# Learned estimates of DFT results for possibly hypothetical materials (not simulated directly)

Task: estimate the ML-r2SCAN result for As2BZr5 (space group Amm2).
Answer: lowest plasmon energy 18.6 eV

Q: What does ML-r2SCAN give for MgRh3YZn (space group R3m)?
A: The solar absorptivity of the opaque material is 35.3 %.